# Approximate values from a learned model for known or invented materials (not first-principles results)

| compound | symmetry | method | result |
|---|---|---|---|
| HfSc2NbN4 | P2/m | ML-r²SCAN | width of hyperbolic range 0.008 eV |
| orthorhombic Mg6Ge5Sn | No. 71 | ML-r²SCAN | highest plasma frequency 9.06 eV |
| monoclinic CaPb2SnCl8 | No. 10 | ML-r²SCAN+SOC | r2SCAN gap with the coupling 2.58 eV |
| trigonal Co2In2Ge | No. 156 | ML-r²SCAN | volume 16.3 Å³ per atom |